Machine-learning estimates, not calculations

α-quartz SiO2, sodium interstitial beside a vacant silicon site / ML-estimated HSE06 / charge-conserving binding energy for v_Si(-2) + Na_i(+1) → v_Si–Na_i(-1) 3.93 eV
β-Ga2O3, C at an interstitial site with the Mo_Ga substitutional defect as its nearest neighbour / ML-HSE06 / fixed-charge binding energy for Mo_Ga(0) + C_i(0) → Mo_Ga–C_i(0) 0.63 eV
bixbyite Sc2O3, H interstitial directly beside substitutional C on the O site / surrogate HSE06 / binding energy (positive if they attract) (C_O(+6) + H_i(+1) → C_O–H_i(+7)) -1.5 eV
m-HfO2, interstitial Cr next to interstitial Cu / ML-HSE06 / binding energy (positive if they attract) (Cr_i(+3) + Cu_i(+2) → Cr_i–Cu_i(+5)) -0.94 eV
2H-MoS2, Al_Mo-Cr_i complex / ML-estimated HSE06 / binding energy (positive if they attract) (Al_Mo(-2) + Cr_i(+2) → Al_Mo–Cr_i(0)) 2.2 eV
BN, +3 state of the interstitial La atom, hexagonal / ML-predicted r2SCAN / kinetic barrier to long-range diffusion 0.81 eV
wurtzite AlN (P63mc), complex of the N vacancy and a vacancy on the N site / ML-HSE06 (remark: shallow levels aren't counted) / ε(0/-1) above the valence band maximum 4.56 eV
Al2O3 (R-3c), vacancy-assisted K on Al sites (with V_Al) in charge state -5, corundum / ML-estimated r2SCAN / rate-limiting migration barrier 2.58 eV
HfZrO4 (Pc), interstitial Cu atom with the Mg-on-Hf substitution as its nearest neighbour, an ordered alloy / ML-HSE06 / binding energy (positive if they attract) (Mg_Hf(-2) + Cu_i(-1) → Mg_Hf–Cu_i(-3)) 0.19 eV
rhombohedral perovskite LaAlO3, nearest-neighbour pair of Sr substituting for Al and Ti on the La sublattice / ML-predicted HSE06 / pair binding energy at total charge -1 0.64 eV
zinc-blende GaAs (F-43m), B substituting for Ga directly beside Cl substituting for As / estimated HSE06 / binding energy of the neutral pair 0.32 eV
hafnon, HfSiO4, nearest-neighbor pair of Ti substituting for Hf and a Cd_Hf substitution / ML-estimated HSE06 (remark: shallow levels aren't counted) / transition level for 0/-1 relative to the VBM 0.85 eV
hexagonal GaN, nearest-neighbor pair of Sn replacing a Ga atom and F in place of one N atom / ML-HSE06 (remark: shallow levels aren't counted) / transition level above valence band (+3/+1) 1.44 eV
3C-SiC, nearest-neighbor pair of O at a C site and N at a Si site / surrogate HSE06 (remark: shallow levels aren't counted) / +3/+1 ionization level above the VBM 0.42 eV
silicon, 1NN complex of a single C interstitial with one Be atom in an interstitial position / estimated HSE06 (remark: shallow levels aren't counted) / transition level above valence band (+1/0) 0.56 eV
Y2O3 (Ia-3), interstitial Nb atom in the +5 charge state, bixbyite / ML-estimated r2SCAN / migration barrier 2.05 eV
TaN, Si_N + V_N complex, WC-type / surrogate r2SCAN / rate-limiting migration barrier 4.99 eV
diamond, S substituting for C adjacent to an interstitial Cu atom / ML-predicted HSE06 (remark: shallow levels aren't counted) / ε(+2/+1) − E_V 0.74 eV
tetragonal GeO2, vanadium in an interstitial position neighboring Cl in an interstitial position / ML-HSE06 hybrid DFT / E_bind (Fermi energy at the conduction band edge, isolated defects minus complex) 1.17 eV
zinc-blende InP, extra Ni atom between lattice sites immediately neighbouring a vacancy on the In sublattice / ML-estimated HSE06 (remark: shallow levels aren't counted) / transition level above valence band (-1/-2) 1.19 eV
cubic BAs (F-43m), Cr at an interstitial site paired with an empty B lattice site at nearest-neighbour distance / ML-HSE06 (remark: shallow levels aren't counted) / (+1/0) level measured from the valence band maximum 0.1 eV
germanium, +2 state of Sb_i / ML-predicted HSE06 / long-range migration barrier 1.36 eV
2H-WS2, C-on-W substitution paired with Sn on the W sublattice at nearest-neighbour distance / surrogate HSE06 (remark: shallow levels aren't counted) / thermodynamic -1/-2 level above the valence band 0.63 eV
zinc-blende CdTe, Na-on-Cd substitution immediately neighbouring the F_i defect / ML-estimated HSE06 (remark: shallow levels aren't counted) / -1/-2 charge-state transition energy above the VBM 0.6 eV